To the reader: each result here is what a machine-learned model estimates the named functional would give, not a calculation or measurement. Some random noise has been added.

[estimated r2SCAN] The segregation energy per dopant atom for the aluminum-on-Ge substitution at the plane of contact between Ta and Ge (111) (remark: an idealized interface) is 0.10 eV.
We consider an overlayer of Pt (001) on TeO2 (101) with 6.2 atoms of aluminum per square nanometre at the buried interface (remark: not checked against measurements), for which the estimated r2SCAN relaxed work of separation (impurity left on the energetically preferred surface) is 2.45 J m⁻².
Turning to ruthenium at an interstitial site at the interface that Si (001) forms with Al2Ti2O7 (remark: an idealized interface; a learned potential made the glass), the estimated r2SCAN segregation energy (negative when the best interface site is more stable than a site inside the semiconductor) amounts to -0.1 eV.
Our estimated HSE06 estimate of the binding energy (positive if they attract) (between neutral defects) for Br on N's site next to interstitial Hf in h-BN (P63/mmc) is 2.03 eV.
Next is sulfur at an interstitial site at the Ga2O3/Si (001) interface (remark: an idealized interface; a learned potential made the glass), where estimated r2SCAN puts the bulk-to-interface segregation energy at about -2.9 eV.
We consider the S(Ge)–B(Si) center in zinc-blende Si0.5Ge0.5 (F-43m, ordered alloy phase), for which the estimated HSE06 binding energy (positive if they attract) (between neutral defects) is about 1.5 eV.
For the (Cu_i + Ti_Y) complex in C-type Y2O3, the estimated HSE06 complex binding energy for neutral defects (positive = bound) is 0.92 eV.
Note that the estimated HSE06 association energy for neutral defects (positive if bound) for Br on N's site next to interstitial Fe in wurtzite GaN (P63mc) is about 0.4 eV.
Here the relaxed separation energy per unit area for Ir (111) on Al-terminated Ti3AlC2 (0001) with 3.5 hydrogen atoms per square nanometre where the two meet (remark: not checked against measurements) is given by estimated r2SCAN as about 4.05 J m⁻².
Evaluating the pairing energy for neutral defects (energy cost of separating the pair) for Ba on W's site next to interstitial Li in 2H-WSe2 (P63/mmc) with estimated HSE06 gives about 1.7 eV.
As for the Ni(Si)-Cu(i) complex in diamond cubic Si (Fd-3m), the E_bind for neutral pair from neutral constituents (positive = bound) with estimated HSE06 comes out at 1.7 eV.
